The numbers that follow are not calculations or measurements: all are machine-learned estimates of what the specified method would give. Some random noise has been added.

For a system consisting of RuAl(110) deposited over Cl at an areal density of 10.7 nm^-2 on orthorhombic perovskite-type LaScO3(001) (remark: this method failed a lab check: a work of adhesion's change between two substrates), the surrogate r2SCAN+rVV10 relaxed film-substrate work of separation is about 1.07 J/m2.
The table lists the surrogate HSE06 defect-pair binding energy (all species neutral, positive for attraction) for S substituting for O with an interstitial Zr atom as its nearest neighbour in GeO2 (P42/mnm) as 0.2 eV.
In this work, the pair stabilization energy (energy saved by combining two neutral defects into a neutral complex) for Ni substituting for La adjacent to one Ta atom in an interstitial position in La2O3 at the surrogate HSE06 level is 4.96 eV.
The surrogate HSE06 functional places the binding energy (separated minus paired, all defects neutral) for the Te_Si substitutional defect as a nearest neighbour of a substitutional Pd atom in silicon at 2.2 eV.
The work of separation obtained with surrogate r2SCAN for the interface between Al(001) and Al2O3(0001) (corundum structure) containing 10.2 atoms/nm² of B (remark: not checked against measurements) is 0.7 J/m².
When a pair of adjacent defects in InGaAs2 (P-4m2) comprising a single Co interstitial and an extra H atom between lattice sites (remark: all defects neutral) is treated with surrogate HSE06, the defect-pair binding energy is 2.2 eV.
What does surrogate HSE06 give for the defect binding energy (pair and separate parts all uncharged, positive means bound) of the H_i defect captured by a vacant O site in litharge-type SnO? 1.3 eV.
System: C at a site normally held by Ge at the Ge(111) face beneath a layer of ZrGe2 (remark: an idealized interface); functional: surrogate r2SCAN; interfacial dopant segregation energy: -0.67 eV.
